| formula | theory | remark | formation energy [eV/atom] |
|---|---|---|---|
| a-SiLaAlON (21.8 at.% Si, 13 at.% La, 3.4 at.% Al, 48.8 at.% O and 13 at.% N) | ML-r²SCAN | a learned potential made the glass | -2.8 |